Estimated by a model fitted to DFT

Cu migration by the interstitial mechanism in GaN (P63mc) (wurtzite, charge +2) was studied in ML-estimated r2SCAN meta-GGA, where its migration barrier equals 0.89 eV.
Interstitial Co next to interstitial Cr in diamond cubic Si (Fd-3m) was studied in ML-estimated HSE06 hybrid DFT, where its binding energy (positive = bound) for Co_i^× + Cr_i^× -> (Co_i–Cr_i)^× equals 0.58 eV.
The complex formed by Cl incorporated on the O sublattice and Mg incorporated on the Sn sublattice (Cl_O–Mg_Sn) in rutile tin(IV) oxide was studied in estimated HSE06 hybrid DFT (remark: shallow levels aren't counted), where its Ec − ε(0/+) equals 2.14 eV.
The complex formed by Al incorporated on the W sublattice and a S vacancy (Al_W–V_S) in tungstenite (tungsten(IV) sulfide) (#194) was studied in surrogate HSE06 hybrid DFT, where its binding energy (positive = bound) for Al_W′′ + V_S^× -> (Al_W–V_S)′′ equals 0.46 eV.
Within surrogate HSE06 hybrid DFT, the complex formed by Lu incorporated on the Ca sublattice and Ta incorporated on the Ca sublattice (Lu_Ca–Ta_Ca) in fluorite calcium difluoride (remark: shallow levels aren't counted) is found to have an ε(2+/3+) − Ev of 4.69 eV.
Interstitial Fe diffusion in cubic red copper oxide (Cu2O) (#224) (cuprite, doubly positive) was studied in surrogate r2SCAN meta-GGA, where its migration barrier equals 0.62 eV.
Within ML-HSE06 hybrid DFT, the complex formed by Al incorporated on the Ti sublattice and Li in an interstitial position (Al_Ti–Li_i) in antiferrodistortive strontium titanium trioxide is found to have a binding energy (positive = bound) for Fermi level at the host's own trapped hole's level of 0.13 eV.
Within surrogate HSE06 hybrid DFT, Sn on Al's site next to interstitial F in alpha-Al2O3 (R-3c) is found to have a binding energy (positive = bound) for Sn_Al′ + F_i′ -> (Sn_Al–F_i)′′ of 0.16 eV.
Interstitial C diffusion in trigonal silicon(IV) oxide (SiO2) (#154) (α-quartz, doubly negative) was studied in ML-predicted HSE06 hybrid DFT, where its migration barrier equals 2.18 eV.
The complex formed by As incorporated on the In sublattice and Ga incorporated on the P sublattice (As_In–Ga_P) in zinc-blende indium monophosphide was studied in estimated HSE06 hybrid DFT, where its binding energy (positive = bound) for Fermi energy at the valence band edge equals 0.35 eV.
Mg on Al's site next to interstitial N in wurtzite AlN (P63mc) was studied in ML-estimated HSE06 hybrid DFT (remark: shallow levels aren't counted), where its ε(2-/-) − Ev equals 3.46 eV.
Within estimated HSE06 hybrid DFT, the complex formed by Re incorporated on the W sublattice and Fe in an interstitial position (Re_W–Fe_i) in 2H-tungsten(IV) selenide (remark: shallow levels aren't counted) is found to have an ε(+/2+) − Ev of 0.35 eV.